Machine-learning estimates, not calculations

With surrogate HSE06 hybrid DFT, we obtain for a complex of a calcium substitutional on hafnium and a calcium substitutional on hafnium in monoclinic hafnium dioxide (P2_1/c, monoclinic) (remark: shallow levels aren't counted) a (−/2−) CTL below the CBM of 4.59 eV.